osmium (0001) on strontium orthotitanate (001) by ML-r²SCAN+rVV10 (remark: this method failed a lab check) => work of separation 1.00 J/m^2
bismuth (0001) on Hf-terminated strontium hafnate (010) by ML-r²SCAN+rVV10 (remark: this method failed a lab check) => work of separation 0.45 J/m^2
rhodium (001) on Ta-terminated Ta2AlC (0001) by ML-r²SCAN+rVV10 (remark: this method failed a lab check) => work of separation 6.48 J/m^2
Zn(0001) on MgF2(100) (rutile structure) by ML-r²SCAN+rVV10 (remark: this method failed a lab check) => work of separation 0.24 J/m^2
bismuth (0001) on C-terminated ditungsten carbide (110) by ML-r²SCAN+rVV10 (remark: this method failed a lab check) => work of separation 1.02 J/m^2
nickel (111) on osmium dioxide (110) by ML-r²SCAN+rVV10 (remark: this method failed a lab check) => work of separation 2.55 J/m^2
W(110) on W2C(101) (ζ-Fe2N structure) by ML-r²SCAN+rVV10 (remark: this method failed a lab check) => work of separation 5.05 J/m^2
cadmium (0001) on potassium chloride (001) by ML-r²SCAN+rVV10 (remark: this method failed a lab check) => work of separation 0.27 J/m^2
tantalum (110) on Ti-terminated lead titanate (100) by ML-r²SCAN+rVV10 (remark: this method failed a lab check) => work of separation 2.63 J/m^2
Ag(001) on V-ended V3Si(111) (A15 structure) by ML-r²SCAN+rVV10 (remark: this method failed a lab check) => work of separation 2.60 J/m^2
Sn(100) on LiF(001) (rock salt structure) by ML-r²SCAN+rVV10 (remark: this method failed a lab check) => work of separation 0.26 J/m^2
La(111) on AlN(11−20) (wurtzite structure) by ML-r²SCAN+rVV10 (remark: this method failed a lab check) => work of separation 1.98 J/m^2
copper (111) on rhenium trioxide (110) by ML-r²SCAN+rVV10 (remark: this method failed a lab check) => work of separation 0.92 J/m^2
magnesium (0001) on tantalum disilicide (10−11) by ML-r²SCAN+rVV10 (remark: this method failed a lab check) => work of separation 2.01 J/m^2
chromium (110) on molybdenum monoboride (112) by ML-r²SCAN+rVV10 (remark: this method failed a lab check) => work of separation 4.48 J/m^2
nickel monoaluminide (110) on rutile-type germanium dioxide (100) by ML-r²SCAN+rVV10 (remark: this method failed a lab check) => work of separation 1.27 J/m^2